Surrogate-model predictions

estimated r2SCAN+rVV10 predicts that the tetragonal Ba2SnO4(001)/rhombohedral KTbS2(10-14) interface has a work of separation of 0.97 J/m².

estimated r2SCAN+rVV10 predicts that Im-3m Li(110) on C2/c Cu6Sn5(100) has a work of separation of 1.92 J/m².

estimated r2SCAN+rVV10 gives the rhombohedral NdAlO3(10-14)/fluorite-type HgF2(110) interface a work of separation of 2.26 J/m².

estimated r2SCAN+rVV10 gives the chalcopyrite CuAlTe2(110)/tetragonal AgInS2(101) interface a work of separation of 0.55 J/m².

estimated r2SCAN+rVV10 predicts that the delafossite PtCoO2(0001)/rhombohedral SrCN2(01-12) interface (remark: this method failed a lab check: work of separation) has a work of separation of 1.9 J/m².

estimated r2SCAN+rVV10 predicts that Pm-3m TmMg(110) on I41md TaP(103) has a work of separation of 2.87 J/m².

estimated r2SCAN+rVV10 predicts that the hexagonal Sr(10-11)/tetragonal V3B2(100) interface has a work of separation of 2.04 J/m².

estimated r2SCAN+rVV10 predicts that the fcc Pd(110)/cubic CsAu(110) interface (remark: this method failed a lab check: work of separation) has a work of separation of 1.56 J/m².

estimated r2SCAN+rVV10 gives the hcp Os(0001)/monoclinic Pt3Si(11-1) interface a work of separation of 4.77 J/m².

estimated r2SCAN+rVV10 gives the orthorhombic CaAg(001)/C15 PrMg2(100) interface a work of separation of 1.52 J/m².

estimated r2SCAN+rVV10 predicts that the orthorhombic MoO3(100)/hexagonal InN(10-10) interface has a work of separation of 0.59 J/m².

estimated r2SCAN+rVV10 gives the rhombohedral RbDyO2(0001)/orthorhombic SrZnO2(001) interface a work of separation of 0.46 J/m².